Estimates, from a fitted model

# ML-estimated volume per atom [Å³]; ML-estimated rigidity modulus [GPa]; ML-estimated Debye temperature θ_D [K]
Cd3V3KO11 is 14.01, 31, 355
Cs3Bi2Br8.97Cl0.03 is 38.6, 7.0, 121
Ca2Cu3Sn4 is 22.1, 27, 254
Ga8Dy2Sr3Ba2O20 is 14.74, 45, 386
HfAg2Si4O11 is 13.26, 42, 417
TbGePd is 19.23, 53, 282
Nd6W10O11.7Se27.3 is 23.3, 17, 182
Pr3.92La0.08Ga2O9 [P21/c] is 15.68, 50, 388
In0.03Te0.45S0.2Se0.35Pb0.97 is 30.2, 24, 169
Cr5LiSe8 is 19.89, 31, 265
AgPrGe is 22.2, 46, 286
Eu9CsB4F31 is 15.09, 21, 262
Sm2SiSeO4 is 14.91, 56, 373
MoSi5 is 14.31, 130, 692
RbK3O2 is 22.4, 13, 254
ScEu2LaO6 is 13.96, 69, 411
CoCd is 16.00, 40, 273
Ir5Y is 16.97, 100, 296
EuCs2SiSe5 is 32.6, 11, 141
H7C9ClO4 is 10.73, 6.5, 291
AgCu5Ti6S27 is 19.01, 25, 311
K0.5Na1.5PdO2 is 14.06, 34, 366
LaPtP is 21.0, 46, 261
GaRbSe2 is 30.2, 11, 174